ML estimates for known or invented materials

ML-r2SCAN meta-GGA run on tetragonal B2 Cu3 Pd12 Sn12 Sr6 (space group P-4m2, no. 115) finished: plasma frequency = 4.21 eV
ML-r2SCAN meta-GGA run on rhombohedral Al12 La1 Pd6 (space group R-3m, no. 166) finished: plasma frequency = 2.89 eV